# Approximate values from a learned model for known or invented materials

PuHSbCl (R3m)
functional: ML-r2SCAN+rVV10
hole mass: 4 m_e

KNpV2O8 (C2/m)
functional: ML-r2SCAN
hole mass: 12 m_e